Rough figures, taken from calculations and perturbed at random

A-type La2O3, O_i–O_i pair by approximate HSE06 → binding energy (> 0 is attractive) for neutral pair from neutral constituents -0.6 eV